Properties predicted by machine learning for real and hypothetical materials (not first-principles results):

In₀.₂₅Ga₀.₇₅As₀.₆₈₇₅Sb₀.₃₁₂₅–In₀.₇₅Al₀.₁₈₇₅Ga₀.₀₆₂₅As heterointerface grown on In₀.₂₅Al₀.₇₅As(001) by ML-HSE06 with spin–orbit coupling (remark: this method failed a lab check) -> conduction band step from the first layer to the second layer -0.2 eV
Al₀.₄₃₇₅Ga₀.₅₆₂₅As₀.₂₅Sb₀.₇₅–In₀.₃₁₂₅Ga₀.₆₈₇₅As₀.₂₅Sb₀.₇₅ heterointerface grown on InAs(001) by ML-HSE06 with spin–orbit coupling (remark: this method failed a lab check) -> conduction band step from the first layer to the second layer -0.5 eV
Si₀.₅Ge₀.₅–In₀.₄₃₇₅Ga₀.₅₆₂₅As₀.₈₁₂₅P₀.₁₈₇₅ heterointerface grown on AlAs₀.₃₇₅Sb₀.₆₂₅(001) by ML-HSE06 with spin–orbit coupling (remark: this method failed a lab check) -> conduction band step from the first layer to the second layer 0.1 eV
AlAs/MgSe on GaAs(001) by ML-HSE06 with spin–orbit coupling (remark: this method failed a lab check) -> conduction band step from the first layer to the second layer 0.1 eV
In₀.₂₅Al₀.₇₅P–In₀.₅Al₀.₁₂₅Ga₀.₃₇₅As₀.₈₁₂₅P₀.₁₈₇₅ heterointerface grown on GaAs(001) by ML-HSE06 with spin–orbit coupling (remark: this method failed a lab check) -> conduction band step from the first layer to the second layer -0.1 eV
silicon–In₀.₇₅Ga₀.₂₅P heterointerface grown on Ge(001) by ML-HSE06 with spin–orbit coupling (remark: this method failed a lab check) -> conduction band step from the first layer to the second layer 0.6 eV
In₀.₄₃₇₅Ga₀.₅₆₂₅As–AlAs₀.₃₁₂₅P₀.₆₈₇₅ heterointerface grown on GaAs(001) by ML-HSE06 with spin–orbit coupling (remark: this method failed a lab check) -> conduction band step from the first layer to the second layer 0.1 eV
In₀.₃₁₂₅Al₀.₆₈₇₅As₀.₉₃₇₅Sb₀.₀₆₂₅–Zn₀.₅Cd₀.₅Se heterointerface grown on In₀.₁₂₅Al₀.₈₇₅As(001) by ML-HSE06 with spin–orbit coupling (remark: this method failed a lab check) -> conduction band step from the first layer to the second layer -0.7 eV